Formula & Method & Remark & Density [g/cm³] \\
\hline
Ni$_{64}$Ba$_{26}$Li$_{10}$ glass & ML-r2SCAN meta-GGA & a learned potential made the glass & 6.01 \\
amorphous Zn77In16Sn7 oxide & ML-r²SCAN+rVV10 & a learned potential made the glass & 5.96 \\
amorphous 74Al$_2$O$_3$·26Nb$_2$O$_5$ & ML-r²SCAN+rVV10 & a learned potential made the glass & 3.78 \\
amorphous Sb21C7Te72 & ML-r²SCAN+rVV10 & a learned potential made the glass & 5.70 \\
amorphous Hf$_{0.79}$La$_{0.15}$Sr$_{0.06}$O$_{1.093}$N$_{0.514}$ & ML-r²SCAN+rVV10 & a learned potential made the glass & 8.85 \\
amorphous Co60Fe29B11 & ML-r2SCAN meta-GGA & a learned potential made the glass & 8.23 \\
amorphous Ga$_{27}$Ge$_{22}$Se$_{51}$ & ML-r²SCAN+rVV10 & a learned potential made the glass & 4.84 \\
amorphous Si73Co27 oxynitride with 61% N & ML-r²SCAN+rVV10 & a learned potential made the glass & 3.37 \\
amorphous 78CaO·22Lu$_2$O$_3$ & ML-r²SCAN+rVV10 & a learned potential made the glass & 5.27 \\
amorphous Ni91La9 oxide & ML-r²SCAN+rVV10 & a learned potential made the glass & 5.95 \\
amorphous 43GeO$_2$·40BaO·17SiO$_2$ & ML-r²SCAN+rVV10 & a learned potential made the glass & 4.58 \\
amorphous 68.1La$_2$O$_3$·31.9ZrO$_2$ & ML-r²SCAN+rVV10 & a learned potential made the glass & 6.10 \\